Al4Ga6Cu3Ni8Ge3 (space group P2/m, monoclinic) by ML-DFT (r2SCAN) => room-temperature resistivity 12.0 μΩ·cm
YNiSbC (space group P4/nmm) by ML-DFT (r2SCAN) => room-temperature resistivity 35.2 μΩ·cm